Machine-learning estimates, not calculations

| Formula | Functional | Remark | W_sep [J m⁻²] |
|---|---|---|---|
| I41md NbP(101) on P63/mmc InSe(0001) | ML-predicted r2SCAN+rVV10 | this method failed a lab check: work of separation | 0.7 |
| tetragonal Zr2Ni(110) on top of hexagonal TiB2(0001) | ML-predicted r2SCAN+rVV10 | - | 7 |
| Mn5Si3-type Ti5Si3(10-10) on top of orthorhombic CaTi2O4(001) | ML-predicted r2SCAN+rVV10 | - | 2.8 |
| P6/mmm YCo5(10-10) on R-3m LiCoO2(0001) | ML-predicted r2SCAN+rVV10 | this method failed a lab check: work of separation | 1.6 |
| cubic YB12(110) on top of ferroelectric orthorhombic HfO2(110) | ML-predicted r2SCAN+rVV10 | this method failed a lab check: work of separation | 2.9 |
| hexagonal Zr3Al3C5(0001) on top of D03-ordered Fe3Al(110) | ML-predicted r2SCAN+rVV10 | - | 3 |
| rhombohedral AgScO2(01-12) on top of orthorhombic SrZnO2(101) | ML-predicted r2SCAN+rVV10 | - | 1.3 |
| zircon-type CaCrO4(101) on top of orthorhombic SnS(100) | ML-predicted r2SCAN+rVV10 | - | 0.4 |
| cubic CoSi(110) on top of cubic Li2Se(110) | ML-predicted r2SCAN+rVV10 | this method failed a lab check: work of separation | 1 |
| Im-3m Mo(111) on F-43m BeTe(110) | ML-predicted r2SCAN+rVV10 | this method failed a lab check: work of separation | 2.3 |
| R-3c Ga2O3(0001) on P41212 TeO2(101) | ML-predicted r2SCAN+rVV10 | - | 1.2 |
| Zr(0001)–β-gallia-structured Al2O3(100) interface | ML-predicted r2SCAN+rVV10 | this method failed a lab check: a work of adhesion's change between two substrates | 1.3 |
| CrB-type NiB(110) on top of body-centered cubic Ra(110) | ML-predicted r2SCAN+rVV10 | - | 2.1 |
| P-3m1 SrMg2Sb2(0001) on R-3m NaErS2(0001) | ML-predicted r2SCAN+rVV10 | - | 0.6 |
| P-6m2 NbN(10-10) on Fm-3m Ca(111) | ML-predicted r2SCAN+rVV10 | - | 2.4 |
| Pm-3m SrHg(110) on Aea2 Si2CN4(100) | ML-predicted r2SCAN+rVV10 | this method failed a lab check: work of separation | 1.4 |